{"compound": "Si49H33N18 glass (ρ = 2.004 g/cm³)", "method": "ML-r²SCAN", "remark": "a learned potential made the glass", "static dielectric constant ε_0": 8.7}